This document contains no calculations or measurements, only machine-learned estimates of what each named method would give. Some random noise has been added.

Within the surrogate HSE06 approximation, the pairwise binding energy for Sc at a site normally held by Ca in the first coordination shell of the Pt_Ca substitutional defect in fluorite CaF2 (remark: all defects neutral) takes the value about 1.5 eV.
Estimated bulk-to-interface transfer energy (dopant energy at the best interface site minus that in the semiconductor) for the Li (bcc)/SiGe(001) heterointerface hosting an interstitial F atom (remark: an idealized interface) (surrogate r2SCAN): -0.5 eV.
We report the surrogate r2SCAN segregation energy per dopant atom for the Na interstitial at the interface that Si(111) forms with Re (remark: an idealized interface) as about -0.1 eV.
Entry for the Tm (hcp)/SiGe(110) heterointerface hosting an interstitial B atom (remark: an idealized interface): surrogate r2SCAN bulk-to-interface transfer energy (dopant energy at the best interface site minus that in the semiconductor) = -3.1 eV.
